Approximate values from a learned model for materials that may not exist (not simulated directly).

| compound | symmetry | system | theory | remark | result |
|---|---|---|---|---|---|
| CaCu4P2 | P42/mnm | (100) surface | ML-RPBE | - | hydrogen adsorption energy calculated with the RPBE functional -0.21 eV |
| La$_{5}$Bi$_{4}$Sb | I4/m | - | ML-r2SCAN+rVV10 | - | predicted band gap E$_{g}$ 0.00 eV |
| Cu$_{3}$GeSn$_{2}$(10$\bar{1}$1) surface | P6/mmm | - | ML-r2SCAN | - | E$_{vac}$ − E$_{F}$ 4.46 eV |
| In$_{2}$O$_{2}$(CN$_{2}$) | P$\bar{3}$m1 | - | ML-r2SCAN and HSE06 | - | static dielectric constant 9.6 |
| BaCa$_{3}$Zr$_{4}$O$_{12}$ | Pm | point defect V$_{\mathrm{O}}^{×}$, in the oxygen-rich limit | ML-r2SCAN | - | formation energy 6.94 eV |
| Mo$_{4}$AuC$_{2}$(10$\bar{1}$1) surface | P6$_{3}$/mmc | - | ML-r2SCAN | - | surface energy per unit area 2.42 J/m^2 |
| GeSn | F-43m | - | ML-r2SCAN+rVV10 | - | κ$_{L}$ (avg., isotopically pure, 300 K, r2SCAN-BTE) 43 W/(m·K) |
| ZrSmBi | P4/nmm | - | ML-r2SCAN+rVV10 | 4f levels left out | predicted band gap E$_{g}$ 0.00 eV |